Surrogate-model predictions

Formula & Symmetry & System & Theory & Remark & Result \\
\hline
4H-carborundum & - & ($\mathrm{In_{C}}$ + $\mathrm{Mg_{Si}}$) complex & ML-predicted HSE06 & shallow levels aren't counted & charge-state transition level (0/−1) referenced to the VBM 1.56 eV \\
diamond cubic elemental silicon & - & ($\mathrm{v_{Si}}$ + $\mathrm{Na_{i}}$) complex & ML-predicted HSE06 & shallow levels aren't counted & charge-state transition level (0/−1) under the CBM 0.45 eV \\
ZnSe & F-43m & C migration by the vacancy mechanism, zinc-blende, on Se's site, paired with a vacancy of Se, charge -2 & estimated r2SCAN & - & migration barrier 2.34 eV \\
wurtzite ZnO & P63mc & P on Zn's site next to Zr on Zn's site & surrogate HSE06 & shallow levels aren't counted & charge-state transition level (+5/+3) referenced to the VBM 1.02 eV \\
beta-trisilicon tetranitride & - & ($\mathrm{Ga_{N}}$ + $\mathrm{Ti_{Si}}$) complex & ML-HSE06 & shallow levels aren't counted & charge-state transition level (+2/+1) referenced to the VBM 1.3 eV \\
m-zirconium oxide & - & ($\mathrm{As_{O}}$ + $\mathrm{W_{Zr}}$) complex & estimated HSE06 & - & binding energy (positive means attraction) for ($\mathrm{As_{O}}$–$\mathrm{W_{Zr}}$)$^{••••}$ from $\mathrm{As_{O}}^{••}$ + $\mathrm{W_{Zr}}^{••}$ -0.14 eV \\
zinc-blende GaP & F-43m & Ti on Ga's site next to a vacancy of Ga & surrogate HSE06 & - & binding energy (positive means attraction) for neutral defects 1.1 eV \\
rutile stannic oxide & - & ($\mathrm{Mg_{Sn}}$ + $\mathrm{Y_{Sn}}$) complex & ML-estimated HSE06 & - & binding energy (positive means attraction) for ($\mathrm{Mg_{Sn}}$–$\mathrm{Y_{Sn}}$)$^{•}$ from $\mathrm{Mg_{Sn}}^{•}$ + $\mathrm{Y_{Sn}}^{×}$ 1.39 eV \\
monoclinic hafnium dioxide & P2$_{1}$/c, No. 14 & ($\mathrm{Li_{i}}$ + $\mathrm{O_{i}}$) complex & ML-HSE06 & shallow levels aren't counted & charge-state transition level (+1/−1) referenced to the VBM 2.12 eV \\
alpha-Al2O3 & R-3c & interstitial C next to interstitial Li & surrogate HSE06 & shallow levels aren't counted & charge-state transition level (+5/+3) referenced to the VBM 1.75 eV \\
bixbyite scandium(III) oxide & - & interstitial copper diffusion, singly positive & ML-estimated r2SCAN & - & migration barrier 0.71 eV \\
Ge & Fd-3m & C migration by the interstitial mechanism, diamond-cubic, charge -2 & ML-estimated r2SCAN & - & migration barrier 0.62 eV \\
cuprite dicopper oxide & - & interstitial tin diffusion, doubly positive & ML-estimated r2SCAN & - & migration barrier 0.72 eV \\
α-quartz silicon dioxide & - & ($\mathrm{Ca_{Si}}$ + $\mathrm{N_{O}}$) complex & estimated HSE06 & shallow levels aren't counted & charge-state transition level (−2/−3) referenced to the VBM 5.73 eV \\
zinc-blende gallium(III) antimonide & - & vacancy-mediated calcium diffusion on the gallium sublattice, doubly positive & surrogate r2SCAN & - & migration barrier 1.79 eV \\
C & Fd-3m & Sb on C's site next to interstitial H & ML-predicted HSE06 & - & binding energy (positive means attraction) for ($\mathrm{Sb_{C}}$–$\mathrm{H_{i}}$)$^{×}$ from $\mathrm{Sb_{C}}^{•}$ + $\mathrm{H_{i}}$′ 1.16 eV \\
hafnium zirconate (HfZrO$_{4}$) & Pc, No. 7 & ($\mathrm{Ag_{Zr}}$ + $\mathrm{Zn_{Zr}}$) complex, ordered alloy & ML-predicted HSE06 & shallow levels aren't counted & charge-state transition level (+1/0) under the CBM 5.05 eV \\
indium gallium zinc oxide (InGaZnO$_{4}$) & P2/m, No. 10 & ($\mathrm{Hf_{In}}$ + $\mathrm{K_{i}}$) complex, ordered alloy & ML-estimated HSE06 & - & binding energy (positive means attraction) for neutral defects -0.21 eV \\
wurtzite aluminium nitride & - & vacancy-mediated chlorine diffusion on the nitrogen sublattice, singly negative & estimated r2SCAN & - & migration barrier 4.81 eV \\
hexagonal lanthanum(III) oxide & - & ($\mathrm{As_{La}}$ + $\mathrm{Mn_{i}}$) complex & estimated HSE06 & shallow levels aren't counted & charge-state transition level (−4/−5) referenced to the VBM 5.03 eV \\
CuAu-I ordered InGaAs2 & P-4m2 & Re on Ga's site next to Ti on In's site, an ordered alloy & ML-HSE06 & - & binding energy (positive means attraction) for ($\mathrm{Re_{Ga}}$–$\mathrm{Ti_{In}}$)$^{••}$ from $\mathrm{Re_{Ga}}^{•}$ + $\mathrm{Ti_{In}}^{•}$ -0.19 eV \\
fluorite-type calcium difluoride & - & vacancy-mediated silicon diffusion on the fluorine sublattice, net charge 0 & estimated HSE06 & - & migration barrier 2.11 eV \\
zinc-blende indium(III) phosphide & - & ($\mathrm{Te_{P}}$ + $\mathrm{H_{i}}$) complex & ML-HSE06 & - & binding energy (positive means attraction) for ($\mathrm{Te_{P}}$–$\mathrm{H_{i}}$)$^{×}$ from $\mathrm{Te_{P}}^{•}$ + $\mathrm{H_{i}}$′ 0.65 eV \\
YOF & R-3m & S migration by the interstitial mechanism, rhombohedral, charge 0 & ML-estimated r2SCAN & - & migration barrier 1.05 eV \\
monoclinic gallia & - & ($\mathrm{Re_{Ga}}$ + $\mathrm{Sr_{Ga}}$) complex & estimated HSE06 & shallow levels aren't counted & charge-state transition level (+1/0) referenced to the VBM 2.89 eV \\
wurtzite gallium(III) nitride & P6$_{3}$mc, No. 186 & ($\mathrm{Al_{Ga}}$ + $\mathrm{Cu_{Ga}}$) complex & ML-estimated HSE06 & - & binding energy (positive means attraction) for Fermi energy at mid-gap 0.03 eV \\
disilicon dinitride oxide (Si$_{2}$N$_{2}$O) & Cmc2$_{1}$, No. 36 & ($\mathrm{Cl_{O}}$ + $\mathrm{Zn_{Si}}$) complex & estimated HSE06 & - & binding energy (positive means attraction) for ($\mathrm{Cl_{O}}$–$\mathrm{Zn_{Si}}$)′ from $\mathrm{Cl_{O}}^{•}$ + $\mathrm{Zn_{Si}}$′′ 2.6 eV \\
bixbyite indium sesquioxide & - & interstitial tin diffusion, doubly positive & estimated r2SCAN & - & migration barrier 1.38 eV \\
Y2O3 & Ia-3 & Si migration by the interstitial mechanism, bixbyite, charge +2 & ML-predicted r2SCAN & - & migration barrier 1.51 eV \\
2H-molybdenum(IV) sulfide & P6$_{3}$/mmc, No. 194 & ($\mathrm{K_{Mo}}$ + $\mathrm{Na_{i}}$) complex & surrogate HSE06 & - & binding energy (positive means attraction) for ($\mathrm{K_{Mo}}$–$\mathrm{Na_{i}}$)′ from $\mathrm{K_{Mo}}$′′ + $\mathrm{Na_{i}}^{•}$ 1 eV \\
rutile germanium oxide & P4$_{2}$/mnm, No. 136 & ($\mathrm{Ga_{Ge}}$ + $\mathrm{Te_{O}}$) complex & ML-predicted HSE06 & shallow levels aren't counted & charge-state transition level (+5/+4) referenced to the VBM 0.03 eV \\
ZnTe & F-43m & Br migration by the vacancy mechanism, zinc-blende, on Te's site, paired with a vacancy of Te, charge -1 & estimated HSE06 & - & migration barrier 2.2 eV \\